Q: What does an ML model of a dielectric-dependent hybrid with spin–orbit coupling give for a β-Al₀.₇₅In₀.₅Ga₀.₇₅O₃/β-Ga₁.₂₅Al₀.₇₅O₃ heterostructure (substrate: β-Al₀.₅Ga₁.₅O₃(001)) (remark: this method failed a lab check)?
A: The valence-band offset (first layer minus the second layer) is 0.2 eV.